Crystal & Symmetry & System & Functional & Remark & Result \\
\hline
Te-Si-Sb-Ge-Se glass (24 at.% Si, 18 at.% Sb, 10 at.% Ge and 8 at.% Se, balance Te) & - & - & ML-r²SCAN+D3 & a learned potential made the glass & formation energy 0.0 eV/atom \\
ZnTe$_{0.5}$S$_{0.5}$/ZnSe$_{0.5}$S$_{0.5}$ heterostructure, pseudomorphic on GaAs(001) & - & - & ML-HSE06+SOC & this method failed a lab check & hole barrier from the first layer into the second 0.7 eV \\
tetragonal TiAlN$_{2}$(001) [rock salt (100)]/cubic TiPtSn(110) interface & - & - & ML-r²SCAN+rVV10 with HSE06 band edges & this method failed a lab check & electron barrier 0.9 eV \\
PdSb/GaN(10$\bar{1}$0) Schottky junction & - & - & ML-r²SCAN with HSE06 band edges & this method failed a lab check & electron barrier 1.2 eV \\
Au$_{2}$Ga$_{3}$Pd$_{6}$Sn & Immm & (150) facet & ML-RPBE & - & adsorption energy of CO by RPBE -0.7 eV \\
AlCu$_{2}$Pd$_{8}$ & C2/m & (001) facet & ML-r²SCAN & - & surface energy 1.6 J/m2 \\
C$_{10}$H$_{10}$N$_{4}$O$_{2}$ & C2/c & - & ML-r²SCAN+rVV10 & - & shear modulus 7 GPa \\
P$_{3}$Pt & Im$\bar{3}$ & - & ML-r²SCAN & - & shear modulus 77 GPa \\
Rh3Mo2AuC4 & P63/mmc & (10-12) surface & ML-r²SCAN & - & surface energy 2.3 J/m2 \\
BaBi$_{2}$CaMn$_{2}$O$_{12}$ & P2$_{1}$ & - & ML-r²SCAN & - & mean lattice thermal conductivity with one isotope of each element at 300 K by the Boltzmann equation in r2SCAN 1.5 W/(m K) \\
BCuLaSe$_{3}$ & P2$_{1}$ & - & ML-HSE & - & electronic permittivity 7.0 \\
Pb3Ta4O13 & R3m & - & ML-r²SCAN & - & electronic permittivity by r2SCAN 5.6 \\
Ti(0001) on top of LiF(110) & - & - & ML-r²SCAN+rVV10 with HSE06 band edges & - & electron barrier 4.5 eV \\
Al$_{2}$CaHfO$_{6}$ & I4$_{1}$/a & Hf-site Ta ($\mathrm{Ta_{Hf}}$) & ML-r²SCAN with HSE06 band edges & further charges may be stable & transition level above valence band (+1/0) 4.9 eV \\
Sn$_{2}$Zr$_{3}$ & P4/mbm & (Zr_Sn + Sn_Zr) defect complex, charge: 0 & ML-r²SCAN & - & energy to exchange two nearby atoms 2.9 eV \\
Al$_{3}$B$_{4}$GaPd$_{16}$ & P6/mmm & - & ML-r²SCAN & - & shear modulus 62 GPa \\
LaNi$_{4}$Zn$_{2}$ & I4/mcm & - & ML-r²SCAN & - & plasma frequency 3.4 eV \\
P$_{2}$Sb$_{6}$ScY$_{7}$ & P$\bar{1}$ & (011) facet & ML-RPBE & - & work function 3.9 eV \\
BiSiTe$_{3}$ & P$\bar{3}$1m & Te-site Sn ($\mathrm{Sn_{Te}}$), under the most favorable growth conditions for the defect & ML-r²SCAN+rVV10 with HSE06 band edges & further charges may be stable & formation energy with Fermi level in mid gap 1.2 eV \\
Ni$_{7}$Pt$_{5}$ & P2 & - & ML-r²SCAN & - & plasma frequency 4.8 eV \\
amorphous As55Sb6Se17S22 & - & - & ML-r²SCAN+D3 & a learned potential made the glass & predicted gap without tail states 1.6 eV \\
F$_{17}$K$_{3}$Pb$_{5}$Th & Pm & at a temperature of 300 K & ML-r²SCAN & - & isotopically pure lattice thermal conductivity 0.8 W/(m K) \\
B$_{8}$GdO$_{25}$Sb$_{3}$Th$_{2}$ & Cm & (201) facet, from the bulk band edges & ML-HSE & - & ionization energy 8.6 eV \\
N$_{6}$Y$_{5}$Zr & C2/m & - & ML-r²SCAN & - & phonon-limited resistivity at 300 K 19 μΩ cm \\